Predictions of a model fitted to DFT for possibly hypothetical materials (not simulated directly).

Crystal  Symmetry  Case  Functional  E_surf [J/m²]
mercury copper selenide (HgCu3Se8)  R-3  (10-11) facet  ML-r2SCAN+rVV10  0.48
vanadium ruthenium germanide (VRu4Ge3)  R-3m  (10-14) facet  ML-GGA-PBEsol  1.79
lithium manganese antimonide (LiMn3Sb2)  P4/nmm  (101) facet  ML-r²SCAN  0.65
Al3BC(0001) surface  P3m1  -  ML-r²SCAN  1.14
titanium gold antimonide (Ti3AuSb5)  Pmmn  (100) facet  ML-r2SCAN+rVV10  0.95
TaGdCaBaO6(011) surface  P222  -  ML-r²SCAN  1.20
strontium manganese iridium oxide (SrMnIrO6)  Fddd  (101) facet  ML-r²SCAN  0.81
CdHgAsI(013) surface  Pmma  -  ML-r2SCAN+rVV10  0.32
Zr6MnZn5 intermetallic  P4/mmm  (001) facet  ML-r²SCAN  1.74
Mg3Cu2Zn3 intermetallic  Cmcm  (001) facet  ML-r²SCAN  1.02
titanium molybdenum boride (TiMo3B8)  P6/mmm  (10-13) facet  ML-r²SCAN  2.05
HgSi4N4  P-6m2  (0001) surface  ML-r²SCAN  0.10